SiO2 (space group P3221, #154), nitrogen substitutional on oxygen (NO) by ML-HSE06 (remark: further charges may be stable) => (0/-1) acceptor level above the valence band 3.67 eV
BiInAl2S6 (space group C2/c, #15), aluminum-on-sulfur antisite (AlS) by ML-r2SCAN+rVV10 with HSE06 band edges (remark: further charges may be stable) => (0/-1) acceptor level above the valence band 1.87 eV
RbGeSbO5 (space group Pna21, #33), nitrogen substitutional on oxygen (NO) by ML-HSE06 (remark: further charges may be stable) => (0/-1) acceptor level above the valence band 2.50 eV
GaAl2As3 (space group Cc, #9), scandium substitutional on gallium (ScGa) by ML-DD-RSH-CAM (remark: further charges may be stable) => (0/-1) acceptor level above the valence band 2.18 eV